cubic Ba₂MnTeO₆ in Fm3̄m / ML-hybrid DFT (HSE06) / electronic dielectric constant 4.0
tetragonal K₂PdH₄ (potassium palladium hydride) in I4/mmm / ML-DFT (r2SCAN) / electronic dielectric constant 2.7
orthorhombic Y₃InS₆ (yttrium indium sulfide) in P2₁2₁2 / ML-hybrid DFT (HSE06) / electronic dielectric constant 6.6
triclinic BaCaF₄ (barium calcium fluoride) in P1 / ML-hybrid DFT (HSE06) / electronic dielectric constant 2.2
delafossite cuprous chromite / ML-HSE06, on the structure from r²SCAN+U / electronic dielectric constant 5.6
triclinic YVOF₆ in P1 / ML-DFT (r2SCAN) / electronic dielectric constant 2.4
monoclinic Ag₃Mg₂TaO₆ (silver magnesium tantalum oxide) in C2/m / ML-hybrid DFT (HSE06) / electronic dielectric constant 4.7
NiCu2F6 in P21/m / ML-hybrid DFT (HSE06) / electronic dielectric constant 2.5
orthorhombic Li₂GeTe₂Se in Cmc2₁ / ML-r²SCAN and r²SCAN+rVV10 / electronic dielectric constant 6.5
monoclinic Cu₂(SbO₄)F in C2/c / ML-r²SCAN and HSE06 / electronic dielectric constant 3.8
trigonal KNiInCl₆ (potassium nickel indium chloride) in P312 / ML-r²SCAN+U+rVV10 and HSE06 / electronic dielectric constant 2.9
CuCd2InS4 in Pmn21 / ML-DFT (r2SCAN) / ion-clamped dielectric constant (r²SCAN) 6.9
Ba(OH)2·H2O in Pmc21 / ML-DFT (r2SCAN) / electronic dielectric constant 2.6
LuZn3GaO6 in R3m / ML-r²SCAN+U and HSE06 / electronic dielectric constant 3.7
orthorhombic SrMgIn₂O₅ (strontium magnesium indium oxide) in Cmcm / ML-hybrid DFT (HSE06) / electronic dielectric constant 3.8
triclinic Ag₈InAl₇O₁₆ (silver indium aluminum oxide) in P1 / ML-hybrid DFT (HSE06) / electronic dielectric constant 3.7
CsAg2PdF5 in P4/mbm / ML-hybrid DFT (HSE06) / electronic dielectric constant 3.0
cubic Ca₂TmRuO₆ (calcium thulium ruthenium oxide) in Fm3̄m / ML-hybrid DFT (HSE06) / electronic dielectric constant 4.9
monoclinic Sr₃MgFeO₆ (strontium magnesium iron oxide) in C2/c / ML-hybrid DFT (HSE06) / electronic dielectric constant 4.2
tetragonal AgZn₂AlSe₄ (silver zinc aluminum selenide) in I4̄2m / ML-DFT (r2SCAN) / ion-clamped dielectric constant (r²SCAN) 6.4
monoclinic BaSnV₂O₈ (barium tin vanadium oxide) in C2/m / ML-DFT (r2SCAN) / electronic dielectric constant 3.4
orthorhombic Sr₂CuRhO₅ (strontium copper rhodium oxide) in Cmc2₁ / ML-r²SCANh / electronic dielectric constant 6.7
orthorhombic Ca₄Te₄Se in C222₁ / ML-hybrid DFT (HSE06) / electronic dielectric constant 6.8
monoclinic K₂PbMgO₄ (potassium lead magnesium oxide) in P2/m / ML-DFT (r2SCAN) / electronic dielectric constant 3.8